crystal, space group, system, theory, remark, result
Ba2B4Se13, "P21/c, No. 14", "P incorporated on the Se sublattice (P_Se), in the growth that favours it most", ML-r²SCAN with HSE06 band edges, further charges may be stable, ΔH_f (E_F = E_VBM + E_g/2) 1.38 eV
Ag2CdSnSe2S2, "C2, No. 5", H interstitial (H_i), "an ML model of the study of a defect (r²SCAN+rVV10, against HSE06's band edges)", further charges may be stable, "defect formation energy (DFE) with E_F at the center of the band gap, under defect-favoring growth conditions 1.07 eV"
ZnBe2Se3, "Cc, No. 9", "Al incorporated on the Be sublattice (Al_Be), in the growth that favours it most", ML-r²SCAN with HSE06 band edges, further charges may be stable, ΔH_f (E_F = E_VBM + E_g/2) 0.29 eV
Sr2ZnBiP, P21/m, "Mg on Sr's site, in the growth that favours it most", ML-r²SCAN+rVV10 with HSE06 band edges, further charges may be stable, ΔH_f (E_F = E_VBM + E_g/2) 1.20 eV
Mg2C, Fm-3m, "interstitial H, in the growth that favours it most", ML-r²SCAN with HSE06 band edges, further charges may be stable, ΔH_f (E_F = E_VBM + E_g/2) 0.70 eV
Cd2Ge2AsP3, "C2, No. 5", Br interstitial (Br_i), "an ML model of the study of a defect (r²SCAN, against HSE06's band edges)", further charges may be stable, "defect formation energy (DFE) with E_F at the center of the band gap, under defect-favoring growth conditions 3.62 eV"
BaAgCuSiTe4, I-4, Sr on Ag's site, "an ML model of the study of a defect (r²SCAN+rVV10, against HSE06's band edges)", further charges may be stable, "defect formation energy (DFE) with E_F at the center of the band gap, under defect-favoring growth conditions 1.96 eV"
Ba6SnTa4O18, "R-3m, No. 166", "La incorporated on the Ba sublattice (La_Ba), in the growth that favours it most", ML-r²SCAN with HSE06 band edges, further charges may be stable, ΔH_f (E_F = E_VBM + E_g/2) -0.58 eV
CuAsS3, "R-3, No. 148", "P incorporated on the As sublattice (P_As), in the growth that favours it most", ML-r²SCAN+rVV10 with HSE06 band edges, further charges may be stable, ΔH_f (E_F = E_VBM + E_g/2) 0.06 eV
TlBaHfTaO6, "F-43m, No. 216", "F incorporated on the O sublattice (F_O), in the growth that favours it most", ML-r²SCAN with HSE06 band edges, further charges may be stable, ΔH_f (E_F = E_VBM + E_g/2) 0.22 eV
CsInTe2, "I-42d, No. 122", "Ho incorporated on the Cs sublattice (Ho_Cs), in the growth that favours it most", ML-r²SCAN+rVV10 with HSE06 band edges, further charges may be stable, ΔH_f (E_F = E_VBM + E_g/2) 2.02 eV
ZnCdS2, Pmn21, "Cd on Zn's site, in the growth that favours it most", ML-r²SCAN+rVV10 with HSE06 band edges, further charges may be stable, ΔH_f (E_F = E_VBM + E_g/2) 0.01 eV
SrP2, "P21/c, No. 14", "C incorporated on the P sublattice (C_P), in the growth that favours it most", ML-r²SCAN with HSE06 band edges, further charges may be stable, ΔH_f (E_F = E_VBM + E_g/2) 2.28 eV
NaIrS2, "R-3m, No. 166", "H interstitial (H_i), in the growth that favours it most", ML-r²SCAN with HSE06 band edges, further charges may be stable, ΔH_f (E_F = E_VBM + E_g/2) 2.09 eV
Ag2GeS3, "Cmc21, No. 36", Be interstitial (Be_i), "an ML model of the study of a defect (r²SCAN, against HSE06's band edges)", further charges may be stable, "defect formation energy (DFE) with E_F at the center of the band gap, under defect-favoring growth conditions 1.80 eV"
TlScHfSe4, "P-6, No. 174", "Se vacancy (V_Se), in the growth that favours it most", ML-r²SCAN with HSE06 band edges, further charges may be stable, ΔH_f (E_F = E_VBM + E_g/2) 1.52 eV
Ge(SeF3)2, "Pa-3, No. 205", "O incorporated on the F sublattice (O_F), in the growth that favours it most", ML-r²SCAN with HSE06 band edges, further charges may be stable, ΔH_f (E_F = E_VBM + E_g/2) 1.10 eV
BeTe, "P21, No. 4", "Sb incorporated on the Te sublattice (Sb_Te), in the growth that favours it most", ML-r²SCAN+rVV10 with HSE06 band edges, further charges may be stable, ΔH_f (E_F = E_VBM + E_g/2) 0.33 eV
BaNdSn2S6, "Pmc21, No. 26", "S vacancy (V_S), in the growth that favours it most", ML-r²SCAN with HSE06 band edges, further charges may be stable, ΔH_f (E_F = E_VBM + E_g/2) 0.55 eV
ordered In0.75Al0.25As, "P-43m, No. 215", "As-on-Al antisite defect (As_Al), in the growth that favours it most", ML-r²SCAN with HSE06 band edges, further charges may be stable, ΔH_f (E_F = E_VBM + E_g/2) 1.24 eV
CaY2S4, "Pnma, No. 62", "Zr incorporated on the Y sublattice (Zr_Y), in the growth that favours it most", ML-r²SCAN with HSE06 band edges, further charges may be stable, ΔH_f (E_F = E_VBM + E_g/2) -0.54 eV
CsSm(CO3)2, "C2/c, No. 15", "H interstitial (H_i), in the growth that favours it most", ML-r²SCAN with HSE06 band edges, further charges may be stable, ΔH_f (E_F = E_VBM + E_g/2) 1.52 eV
ordered In0.25Al0.75As, "P-43m, No. 215", "As-on-In antisite defect (As_In), in the growth that favours it most", ML-r²SCAN with HSE06 band edges, further charges may be stable, ΔH_f (E_F = E_VBM + E_g/2) 1.41 eV
NaCl·H2O, Cmcm, "interstitial Cl, in the growth that favours it most", ML-r²SCAN with HSE06 band edges, further charges may be stable, ΔH_f (E_F = E_VBM + E_g/2) 2.03 eV